# ML estimates for known or invented materials (not calculations)

MgSe3 (Pm-3m, #221) by ML-r2SCAN meta-GGA → N(EF) including spin-orbit coupling 0.38 per eV per atom
BaSc2Al4InCuPd3 (Amm2) by ML-r2SCAN meta-GGA → r.m.s. Fermi speed 4.3 ×10⁵ m/s
Zn(0001) on N-ended Ta2N(−12−11) (ε-Fe2N structure) by ML-r2SCAN+rVV10 → interlayer distance at the interface 1.5 Å
O2Sb4Se5Sn (P-3m1, #164) by ML-r2SCAN+rVV10 → E_coh 3.4 eV atom⁻¹